# Properties predicted by machine learning for real and hypothetical materials (not first-principles results)

Compound, Space group, Functional, Result
LiAlSe2, P-4m2, "ML-r2SCAN+rVV10, quasi-harmonic to first order", r2SCAN-calculated average linear thermal expansivity at T = 300 K 7.9 ×10⁻⁶ K⁻¹
As5Te4Ti6, No. 225, ML-r2SCAN meta-GGA, average linear thermal expansion coefficient at 300 K 13.3 ×10⁻⁶ K⁻¹